Estimated by a model fitted to DFT

ML-estimated HSE gives a nitrogen-on-carbon substitution adjacent to a chlorine-on-silicon substitution in 4H-CSi a pairing energy (neutral pair from neutral constituents, energy released on pairing) of 2.59 eV.
ML-predicted HSE predicts that a tellurium-on-oxygen substitution adjacent to a lanthanum-on-hafnium substitution in monoclinic HfO2 has a pairing energy (neutral pair from neutral constituents, energy released on pairing) of 2 eV.